- tetragonal BiOBr (001)/orthorhombic MgSiN₂ (120) interface: ML-r²SCAN+rVV10 minimum interfacial distance 2.75 Å
- hexagonal CrSb (0001)/L12 CuAu₃ (100) interface: ML-r²SCAN+rVV10 minimum interfacial distance 2.63 Å
- rhombohedral LiRhO₂ (0001)/tetragonal CuGaSe₂ (103) interface: ML-r²SCAN+rVV10 minimum interfacial distance 2.36 Å
- monoclinic MoO₂ (010)/hexagonal WS₂ (0001) interface: ML-r²SCAN+rVV10 minimum interfacial distance 2.99 Å
- tetragonal AgAlS₂ (101)/trigonal Ta₂C (0001) interface: ML-r²SCAN+rVV10 minimum interfacial distance 2.44 Å
- orthorhombic MgSiN₂ (010)/rutile RuO₂ (100) interface: ML-r²SCAN+rVV10 minimum interfacial distance 1.67 Å
- cubic NiMnSb (110)/chalcopyrite CuAlTe₂ (001) interface: ML-r²SCAN+rVV10 minimum interfacial distance 2.43 Å
- TiO₂ (101) (I4₁/amd)/rhombohedral Bi₂Se₃ (0001) interface: ML-r²SCAN+rVV10 minimum interfacial distance 2.96 Å
- trigonal Co₂AlSi₂ (011̄1)/tetragonal AlGaAs₂ (100) [zincblende (110)] interface: ML-r²SCAN+rVV10 minimum interfacial distance 2.32 Å
- P63/mmc CrSb(10-11) on Pna21 ZnSiN2(010), fit 2: ML-r²SCAN+rVV10 minimum interfacial distance 1.94 Å
- hexagonal NbN (101̄0)/cubic AlP (100) interface: ML-r²SCAN+rVV10 minimum interfacial distance 1.84 Å
- monoclinic TaSb₂ (201̄)/hexagonal Ti (0001) interface: ML-r²SCAN+rVV10 minimum interfacial distance 2.67 Å
- Pca21 ZrO2(110) on P-3m1 Ta2C(01-11): ML-r²SCAN+rVV10 minimum interfacial distance 2.00 Å
- cubic CsCl (110)/tetragonal Bi₂O₂Te (103) interface: ML-r²SCAN+rVV10 minimum interfacial distance 2.95 Å
- cubic TaC (100)/cubic CaSnO₃ (110) interface: ML-r²SCAN+rVV10 minimum interfacial distance 1.93 Å
- P212121 GeF2(100) on R-3m NaScO2(0001): ML-r²SCAN+rVV10 minimum interfacial distance 1.92 Å
- body-centered tetragonal In (101)/cubic GaAs (110) interface, fit 2: ML-r²SCAN+rVV10 minimum interfacial distance 2.70 Å
- F-43m InAs(110) on R-3m GaGeTe(0001): ML-r²SCAN+rVV10 minimum interfacial distance 3.59 Å
- c-BN (110)/cuprite Cu₂O (111) interface: ML-r²SCAN+rVV10 minimum interfacial distance 1.50 Å
- orthorhombic SrSnO₃ (010)/hexagonal Pt₂Si₃ (101̄0) interface, fit 3: ML-r²SCAN+rVV10 minimum interfacial distance 1.61 Å
- tetragonal AlInAs₂ (100) [zincblende (110)]/antifluorite Be₂C (111) interface: ML-r²SCAN+rVV10 minimum interfacial distance 2.16 Å
- Pnma TiSi(110) on Pm-3m ZrRh3(100): ML-r²SCAN+rVV10 minimum interfacial distance 2.23 Å
- I4/mmm Pt2Si(112) on Fm-3m DyH2(111): ML-r²SCAN+rVV10 minimum interfacial distance 2.08 Å
- fcc Ag (110)/zircon-type TaBO₄ (110) interface: ML-r²SCAN+rVV10 minimum interfacial distance 2.30 Å